Machine-learning estimates, not calculations

formula	theory	remark	work per unit area to separate the interface into two free surfaces [J/m^2]
P4/nmm LaOF(100) on Fm-3m PbF2(110)	estimated r2SCAN+rVV10	-	1.47
Pm-3m ScAl3(110) on P-62m SrP(10-10)	estimated r2SCAN+rVV10	this method failed a lab check: work of separation	1.61
P63/mmc Ti3Al(0001) on Fm-3m Rh(111)	estimated r2SCAN+rVV10	-	5.89
F-43m InP(111)B on Pnma BaCu2Se2(101)	estimated r2SCAN+rVV10	-	1.05